## Sc6CSe5 in #12
ML-r²SCAN results
Poisson ratio: 0.23

## La6AcSb3Te2 in #12
ML-r²SCAN+rVV10 results
Poisson ratio: 0.27

## MgFe2Ga9 in P6/mmm
ML-r²SCAN results
Poisson ratio: 0.26

## MgZr2Cr4TeO8 in #160
ML-r²SCAN results
Poisson ratio: 0.33

## C30H28N2O14Zn3 in #2
ML-r²SCAN+rVV10 results
Poisson ratio: 0.31

## YSn8Pd4Au14Se in #47
ML-r²SCAN results
Poisson ratio: 0.42

## FeW2Se4 in #12
ML-r²SCAN results
Poisson ratio: 0.26

## Y2Zr3CN4 in #160
ML-r²SCAN results
Poisson ratio: 0.21

## Sr2InVO6 in #157
ML-r²SCAN results
Poisson ratio: 0.34

## Ca2Ir3AuAl4 in #129
ML-r²SCAN results
Poisson ratio: 0.36

## Hf3Pd2Al7 in #166
ML-r²SCAN results
Poisson ratio: 0.23

## C7H4Ag2O6Te in #2
ML-r²SCAN+rVV10 results
Poisson ratio: 0.34

## CaZn2AlGe in Imm2
ML-r²SCAN results
Poisson ratio: 0.22

## AuTaGe in F-43m
ML-r²SCAN results
Poisson ratio: 0.40

## YPd2Sb in #123
ML-r²SCAN results
Poisson ratio: 0.38

## Li4Y3Ge4 in #71
ML-r²SCAN results
Poisson ratio: 0.18

## CaYSc2 in #99
ML-r²SCAN results
Poisson ratio: 0.24

## Co2SnSe3 in #52
ML-r²SCAN+rVV10 results
Poisson ratio: 0.25

## Al3Ni7 in #12
ML-r²SCAN results
Poisson ratio: 0.29

## La11Ge3AuS22 in #1
ML-r²SCAN results
Poisson ratio: 0.30

## MnSn12PdRh8 in #6
ML-r²SCAN results
Poisson ratio: 0.32

## Ti2Se5 in I4/mmm
ML-r²SCAN results
Poisson ratio: 0.28

## Rh3Cu in P4/nmm
ML-r²SCAN results
Poisson ratio: 0.28

## Bi7SbW4O24 in #13
ML-r²SCAN results
Poisson ratio: 0.25